Os (0001)/1L-SnS$_2$ / ML-r2SCAN+rVV10 / unrelaxed work of adhesion: 5.9 J/m²
Y (10$\bar{1}$0)/1L-PtS$_2$ / ML-r2SCAN+rVV10 / unrelaxed work of adhesion: 5.8 J/m²
monoclinic Ag$_5$Pt$_{10}$Se$_8$S$_{12}$ (P2/m, #10) / ML-DFT-r2SCAN / high-frequency dielectric constant ε$_∞$: 16
monoclinic Sn$_4$Se$_3$O (Pm, #6) / ML-DFT-HSE06 / high-frequency dielectric constant ε$_∞$: 12
tetragonal MgV$_2$ZnGa$_5$ (I4/mcm, #140), (111) surface / ML-DFT-r2SCAN / E$_{vac}$ − E$_F$: 4.2 eV
melt-quenched amorphous Ni–Ta–B (30 at.% Ni, 19 at.% Ta and 51 at.% B) / ML-DFT-r2SCAN (remark: a learned potential made the glass; the modulus is about 15% above a fully relaxed glass's) / Young's modulus: 227 GPa
orthorhombic trilithium heptaphosphide (Li$_3$P$_7$) (P2$_1$2$_1$2$_1$, #19), germanium replacing phosphorus (GeP), in the growth that favours it most / ML-r2SCAN with HSE06 band edges (remark: further charges may be stable) / defect formation energy with E$_F$ halfway between the VBM and CBM: 0.6 eV
amorphous SiO$_2$/HfO$_2$ with a mixed-oxide dipole layer (75% Ti, 25% Lu) / ML-DFT-r2SCAN (remark: a learned potential made the glass; this method failed a lab check; the HfO2 is largely crystalline) / threshold-voltage change (ΔV$_{TH}$): -0.06 V